Approximate values from a learned model for possibly hypothetical materials (not simulated directly).

Sr-terminated orthorhombic perovskite-structured SrHfO3(101)/CuPd(110) interface / ML-r2SCAN+rVV10 (remark: this method failed a lab check) / work of separation 1.2 J/m²
Pt2AuZn3 in P4/mmm, No. 123 / ML-r²SCAN / shear modulus 49 GPa
Mg2Au on top of O-terminated diamond(111) / ML-r2SCAN with HSE06 band edges (remark: this method failed a lab check) / electron barrier 4.1 eV
MgZnBeO3 in C2/c, O migration by the vacancy mechanism, charge: -2, path: the easiest / ML-r2SCAN on a learned potential's paths / migration barrier 1.4 eV
Hf0.48La0.27Si0.25Ox glass / ML-r²SCAN (remark: a learned potential made the glass) / static dielectric constant 16
Ag2GaS3 in Cc, No. 9, (11-1) facet / ML-r2SCAN+rVV10 / surface energy 0.5 J/m²
CoNi6Pb in P4/nmm, No. 129, (111) facet / ML-r²SCAN / work function 4.4 eV
SrZr2O5 in C2, No. 5 / ML-r²SCAN / shear modulus 59 GPa
Cu host with P solute at T = 700 K / ML-r²SCAN / free energy of segregation to grain boundaries -0.8 eV
Zr4TeN3F5 in P21/c, No. 14 / ML-r²SCAN / formation energy -2.9 eV per atom
Bi0.7W0.16Ta0.14Ox glass / ML-r2SCAN+rVV10 (remark: a learned potential made the glass) / density 8.1 g/cm³
In0.5Ga0.5P/In0.5Ga0.5As0.9375P0.0625 heterojunction on a (001) InP substrate / ML-HSE06 + spin-orbit coupling (remark: this method failed a lab check) / hole barrier from the first layer into the second -0.2 eV
6H SiC(10-10) on Pca21 HfO2(100) / ML-r2SCAN+rVV10 (remark: this method failed a lab check) / work of separation 2.5 J/m²
Cs2Nb4O11 in C2/c / ML-r2SCANh (remark: without LO-TO splitting) / highest zone-center phonon 931 cm⁻¹
Ag2CdTiTe4 in I-42m, No. 121 / ML-r²SCAN / electronic permittivity by r2SCAN 11
Li2Mg2SbAsO8 in P1, Mg on As's site / ML-HSE06 (remark: further charges may be stable) / transition level above valence band (0/-1) 1.8 eV
Ba3Ta2SiS8 in P21, No. 4 / ML-r2SCAN+rVV10 and PBEsol+U / electronic permittivity 9
ordered Ge0.625Si0.375 in P-43m, No. 215, (310) facet / ML-r²SCAN / ionization energy 5.0 eV
Rb2LiVSe4 in Fddd / ML-r2SCAN+rVV10 / hole mass 1.6 m_e
CaMn2As2 in P-3m1 / ML-r²SCAN / formation energy -0.9 eV per atom
Sc3Cu3Si3Te4S20 in I-4, No. 82 / ML-r2SCAN+rVV10 / bulk modulus 35 GPa
Os in Ta at 650 K / ML-r²SCAN / free energy of segregation to grain boundaries -0.4 eV
Y3Re2 in I4/mmm, No. 139, (107) facet / ML-PBEsol / work function 3.1 eV
Fm-3m Ar(110) on P63/mmc MoS2(0001) / ML-r2SCAN+rVV10 (remark: this method failed a lab check) / work of separation 0.1 J/m²